ML-HSE06 hybrid DFT predicts that NaY$_6$SbP$_2$Se$_{15}$ [#4] has a predicted band-gap energy of 1.90 eV.

ML-r2SCAN meta-GGA gives the Ge–Po antisite pair in AlGePo [#166] (charge: 0) an energy cost of swapping two nearby atoms of 1.10 eV.

ML-HSE06 hybrid DFT predicts that MgIn$_2$SnO$_6$ [#54] has a predicted band-gap energy of 3.18 eV.

ML-r2SCAN meta-GGA gives V$_4$W$_3$Se$_{12}$ [#25] a predicted band-gap energy of 0.03 eV.

ML-r2SCAN+rVV10 gives CsScAs$_2$Se$_4$S$_3$ [#5] an electron effective mass of 0.75 m₀.

ML-r2SCAN+rVV10 gives NaDyMg$_5$SnCl$_{16}$ (001) [#2] (remark: 4f levels left out) an ionization energy of 7.02 eV.

ML-r2SCAN+rVV10 with HSE06 band edges gives a substitutional tungsten impurity at the arsenic site in SnAs$_4$Se$_8$ [#216] (growth conditions most conducive to defect formation) (remark: further charges may be stable) a formation energy for E$_F$ in the middle of the band gap of 1.72 eV.

ML-r2SCAN meta-GGA gives KAg11V6F36 [R3] a formation energy from the elements of -2.38 eV per atom.

ML-r2SCAN+rVV10 gives Sr$_4$AlRuO$_8$ [#65] a bulk modulus B of 140 GPa.

ML-r2SCAN+rVV10 predicts that Rb$_2$Au$_3$ (001) [#71] has an E$_{vac}$ − E$_F$ of 1.55 eV.

ML-r2SCAN, from the Fermi surface predicts that CrMnPd$_4$Ga$_2$ [#65] has an average Drude plasma frequency of 3.76 eV.

ML-r2SCAN meta-GGA predicts that Na$_3$LiNb$_4$Se$_2$Cl$_6$ [#119] (for T = 300 K) has a k$_L$ (no isotope scattering) of 2.49 W m-1 K-1.

ML-r2SCAN+rVV10 gives a neutral missing sulfur atom in Au$_2$CrS$_4$ [#111] (sulfur-rich environment) a defect formation energy of 1.44 eV.

ML-r2SCAN meta-GGA predicts that Co3Ag on amorphous ZrO2 (remark: a learned potential made the glass) has a W$_{sep}$ (unrelaxed) of 0.81 J m⁻².

ML-r2SCAN meta-GGA gives gallium dissolved at low concentration in bcc elemental tantalum an enthalpy of solution from the pure element of -0.40 eV.

ML-r2SCAN meta-GGA gives C6H18N2O6S2Zn [P-1] (at 300 K) a k$_L$ (no isotope scattering) of 1.29 W m-1 K-1.

ML-RPBE gives WCo$_2$ (116) [#141] a DFT (RPBE) adsorption energy for H* of -0.65 eV.

ML-r2SCAN+U predicts that Cr$_2$WO$_5$ [#15] has an effective hole mass of 3.21 m₀.

ML-r2SCAN+rVV10 predicts that C7H8O9PbS [P-1] has an electron effective mass of 5.0 m₀.

ML-r2SCAN+rVV10 predicts that orthorhombic CaBr$_2$(010) on an orthorhombic SrSnO$_3$(010) substrate (remark: this method failed a lab check) has a W$_{sep}$ of 0.95 J m⁻².

ML-r2SCAN+rVV10 gives Cs$_3$OsN$_3$ [#2] an electron effective mass of 3.0 m₀.

ML-r2SCAN meta-GGA predicts that Ba$_4$SnS$_5$ [#79] (for T = 300 K) has a k$_L$ (no isotope scattering) of 1.36 W m-1 K-1.

ML-HSE06 hybrid DFT predicts that a substitutional bismuth impurity at the silicon site in Ba$_7$NbSi$_4$O$_{17}$Br [#7] (remark: further charges may be stable) has a trap level E$_t$ − E$_v$ (1-/0) of 2.70 eV.

ML-r2SCAN meta-GGA gives Al$_5$VMn$_4$ [#123] a predicted band-gap energy of 0.00 eV.

ML-r2SCAN meta-GGA predicts that TaMoCo$_4$ [#194] has a bulk modulus B of 230 GPa.

ML-r2SCAN meta-GGA gives niobium dissolved at low concentration in elemental rhodium [#225] an enthalpy of solution from the pure element of -2.01 eV.

ML-r2SCAN+rVV10 with HSE06 band edges predicts that the tetragonal Na$_3$PaF$_8$(001)/rhombohedral GeSb$_2$Te$_4$(0001) heterojunction has a VBO (Na$_3$PaF$_8$ − GeSb$_2$Te$_4$) of -3.72 eV.

ML-r2SCAN+rVV10 gives RbUOBr$_4$ [#12] (remark: without LO-TO splitting) a highest Γ-point phonon frequency of 509 cm⁻¹.

ML-r2SCAN meta-GGA gives Au$_6$ZnSn [#113] an intrinsic resistivity at 300 K of 19.2 μΩ cm.

ML-r2SCAN meta-GGA predicts that aluminium(II) oxide [#71] has a modulus of elasticity in shear of 64 GPa.

ML-HSE06 hybrid DFT gives Zn2Be3Ti2Si3N10 [Pmc21] a formation energy from the elements of -1.10 eV per atom.

ML-r2SCAN meta-GGA gives YIrCuGe$_2$ [#119] a predicted band-gap energy of 0.00 eV.